Surrogate-model predictions

Within ML-estimated r2SCAN+rVV10, the fcc Co(110)/MgRh₂O₄(110) interface (remark: this method failed a lab check: work of separation) is found to have a work of separation of 2.79 J/m².
P42/mnm SnO2(100) on P63/mmc MgMoN2(10-10) was studied in ML-estimated r2SCAN+rVV10, where its work of separation equals 1.57 J/m².
the Ca(001)–4H-type SiC(112̄0) interface was studied in ML-estimated r2SCAN+rVV10 (remark: this method failed its lab check), where its work of separation equals 2.32 J/m².
Within ML-estimated r2SCAN+rVV10, Pm-3m TbHg(100) on I4/mmm Sr2TiO4(001) (remark: this method failed a lab check: work of separation) is found to have a work of separation of 1.39 J/m².
Within ML-estimated r2SCAN+rVV10, the BeTe(111)B/hexagonal ZnS(0001)A interface is found to have a work of separation of 2.07 J/m².
the YAg(110)/monoclinic MoO₂(101̄) interface was studied in ML-estimated r2SCAN+rVV10, where its work of separation equals 2.74 J/m².
the SrZn₂As₂(101̄1)/In₄Se₃(100) interface was studied in ML-estimated r2SCAN+rVV10, where its work of separation equals 0.76 J/m².
Within ML-estimated r2SCAN+rVV10, the bcc W(100)/HoRh(110) interface is found to have a work of separation of 3.96 J/m².
Within ML-estimated r2SCAN+rVV10, the Pt(111)–Ti-ended Ti₃AlC₂(0001) interface (remark: this method has passed no lab check, and failed one on pairs that react) is found to have a work of separation of 6.14 J/m².
I4/mcm Ir3Si(101) on P42/mnm RuO2(101) was studied in ML-estimated r2SCAN+rVV10, where its work of separation equals 2.7 J/m².
Within ML-estimated r2SCAN+rVV10, the HfB₂(112̄0)/Mg(101̄1) interface is found to have a work of separation of 3 J/m².
the BaAl₂O₄(0001)/TaRuSb(110) interface was studied in ML-estimated r2SCAN+rVV10, where its work of separation equals 1.56 J/m².